Predictions of a model fitted to DFT.

When cubic PtAuSb$_4$ (platinum gold antimonide) in F$\bar{4}$3m is calculated with ML-r²SCAN, the heat of formation is -0.1 eV atom⁻¹. We ran ML-r2SCAN+rVV10 on the Nb(110)–ML GaSe interface and found that its unrelaxed work of separation W$_{sep}$ is 3.7 J m⁻². We ran ML-r²SCAN on amorphous Al42La35Y12Ti11 oxide (remark: a learned potential made the glass) and found that its static dielectric constant is 17. When hexagonal Pb$_5$V$_3$O (lead vanadium oxide) in P6$_3$/mcm is calculated with ML-r²SCAN, the shear elastic modulus is 17 GPa. We ran ML-r2SCAN+rVV10 on trigonal Cs$_2$Y$_2$Te$_3$Se in P3m1 and found that its electron band mass is 0.5 m₀. We ran ML-r²SCAN on triclinic Ag$_2$AlBO$_4$ in P$\bar{1}$ (temp. 300 K) and found that its isotopically pure lattice thermal conductivity is 2.8 W m-1 K-1. We ran ML-r²SCAN on neutral $\mathrm{V_{Mn}}$ in cubic La$_3$MnIn$_{10}$Rh$_5$ intermetallic in Fm$\bar{3}$m (Mn-rich) and found that its formation enthalpy is 0.3 eV. When $\mathrm{Sr_{Ga}}$ in hexagonal Sr$_3$GaN$_3$ (strontium gallium nitride) in P6$_3$/m (Δμ at the growth limit of lowest defect ΔH$_f$) is calculated with ML-r2SCAN with HSE06 band edges (remark: further charges may be stable), the formation energy (E$_F$ = E$_g$/2) is 3.2 eV. We ran ML-r2SCAN+rVV10 with HSE06 band edges on the NaBiO$_3$(0001)/Sb$_2$S$_3$(101) interface, coincidence cell 3 and found that its valence-band edge of NaBiO$_3$ above that of Sb$_2$S$_3$ is -1.5 eV. We ran ML-r2SCAN+rVV10 on 40.5Al$_2$O$_3$-39.6La$_2$O$_3$-19.8HfO$_2$ glass (mol%) (remark: a learned potential made the glass) and found that its modulus of elasticity is 100 GPa. When a MgS$_{0.125}$Se$_{0.0625}$Te$_{0.8125}$/Cd$_{0.8125}$Mg$_{0.1875}$Te heterostructure on CdTe(110) is calculated with ML-HSE06 with spin–orbit coupling (remark: this method failed a lab check), the valence-band edge of MgS$_{0.125}$Se$_{0.0625}$Te$_{0.8125}$ above that of Cd$_{0.8125}$Mg$_{0.1875}$Te is -0.5 eV. We ran ML-HSE06 with spin–orbit coupling on a Hg$_{0.5625}$Cd$_{0.4375}$Te/CdSe$_{0.375}$Te$_{0.625}$ heterostructure on Zn$_{0.5625}$Cd$_{0.4375}$Se(001) (remark: this method failed a lab check) and found that its conduction-band edge of CdSe$_{0.375}$Te$_{0.625}$ above that of Hg$_{0.5625}$Cd$_{0.4375}$Te is 0.3 eV. When KTi3NbO9 in Pnma is calculated with ML-r2SCAN+U and HSE06, the high-frequency dielectric constant is 4.1. When monoclinic Al$_{10}$Hf$_2$O$_{19}$ (aluminum hafnium oxide) in Pm is calculated with ML-r2SCAN+rVV10, the direction-averaged phonon thermal conductivity of the isotopically pure crystal at 300 K from the Boltzmann transport equation with r2SCAN is 11 W m-1 K-1. When a (1 1 1)-oriented surface of tetragonal CoFe intermetallic in I4$_1$/amd is calculated with ML-r²SCAN, the workfunction is 4.2 eV. When a film of ScNiSi on diamond(100) is calculated with ML-r²SCAN, the interface energy E$_{int}$ is 3.7 J m⁻². When tetragonal Zn$_3$(SO$_4$)$_2$(SeO$_4$) in I4$_1$/amd is calculated with ML-r²SCAN, the heat of formation is -1.3 eV atom⁻¹. We ran ML-r²SCAN on rhombohedral MnFe$_4$PdAl$_4$ intermetallic in R3m and found that its heat of formation is -0.3 eV atom⁻¹. We ran ML-r²SCAN on amorphous Ge18Se49S33 (remark: a learned potential made the glass) and found that its static dielectric constant is 6.5. We ran ML-PBEsol on tetragonal TiNb$_3$CoAu$_{11}$ intermetallic in P4mm and found that its bulk modulus K is 182 GPa. When rhombohedral Pd$_{12}$Au$_6$Zn intermetallic in R$\bar{3}$ is calculated with ML-r²SCAN, the heat of formation is -0.1 eV atom⁻¹. When 32.9Ta$_2$O$_5$-46.2SrO-7Al$_2$O$_3$-14ZrO$_2$ glass (mol%) is calculated with ML-r²SCAN (remark: a learned potential made the glass), the static dielectric constant is 15. We ran ML-r2SCAN+rVV10 on K2Zn3SnP4 in C222 (temperature: 300) and found that its direction-averaged phonon thermal conductivity of the isotopically pure crystal at 300 K from the Boltzmann transport equation with r2SCAN is 1.8 W m-1 K-1. We ran ML-r²SCAN on a crystalline Hf$_3$RhN$_4$/a-Al$_2$O$_3$ stack (remark: a learned potential made the glass; this method failed a lab check) and found that its metal gate effective work function is 4.9 eV. When amorphous Hf37Sc34Al23La6 oxynitride with 22% N is calculated with ML-r2SCAN with HSE06's shift (remark: a learned potential made the glass; this method failed a lab check), the estimated Tauc gap is 4.0 eV. We ran ML-r2SCAN+rVV10 on monoclinic C$_{13}$H$_{14}$Cl$_2$S$_2$Sn in P2$_1$/m and found that its electron band mass is 2.5 m₀. We ran ML-r2SCAN+rVV10 on the Cr(110)/SiC(10$\bar{1}$0) (4H type) interface (remark: this method failed a lab check) and found that its work of separation is 3.8 J m⁻². When orthorhombic Hf$_2$TiMn$_3$GeRu$_2$O$_{15}$ in Pnnm is calculated with ML-HSE06+D3, the estimated band gap E$_g$ is 1.6 eV. When a film of NbAl$_3$ on AlAs(001) is calculated with ML-r2SCAN with HSE06 band edges (remark: this method failed a lab check), the electron barrier height is 0.6 eV. When monoclinic KGaSiS$_4$ in P2$_1$ is calculated with ML-r2SCAN and r2SCAN+rVV10, the static dielectric constant is 7. When selenium in iridium at 800 K is calculated with ML-r²SCAN, the Gibbs energy of GB segregation is -1.4 eV. When tetragonal Ta$_2$HfPt intermetallic in P4$_2$/mmc is calculated with ML-r²SCAN, the intraband plasma frequency is 3.4 eV.